Surrogate-model predictions for possibly hypothetical materials (not first-principles results).

ML-DFT-r2SCAN predicts that the a-Al2O3–Sc3Ti interface (remark: a learned potential made the glass; this method failed a lab check) has an eWF of 3.44 eV.

ML-DFT-r2SCAN gives the a-Al2O3–crystalline TaTi interface (remark: a learned potential made the glass; this method failed a lab check) an eWF of 3.81 eV.

ML-DFT-r2SCAN predicts that the a-ZrO2–crystalline Zr3WN4 interface, interfacial oxygen 7 nm⁻² (remark: a learned potential made the glass; this method failed a lab check) has an eWF of 4.28 eV.

ML-DFT-r2SCAN predicts that the a-Al2O3–largely disordered Mg interface (remark: a learned potential made the glass; this method failed a lab check) has an eWF of 3.30 eV.

ML-DFT-r2SCAN gives CoIr on amorphous ZrO2 with 4.5 O/nm² between them (remark: a learned potential made the glass; this method failed a lab check) an eWF of 5.16 eV.

ML-DFT-r2SCAN predicts that the a-ZrO2–crystalline Ca3W interface (remark: a learned potential made the glass; this method failed a lab check) has an eWF of 3.48 eV.

ML-DFT-r2SCAN gives the a-HfSiO4–NbPb interface (remark: a learned potential made the glass; this method failed a lab check) an eWF of 4.42 eV.

ML-DFT-r2SCAN predicts that the a-HfO2–Au3Ru interface (remark: a learned potential made the glass; this method failed a lab check) has an eWF of 4.83 eV.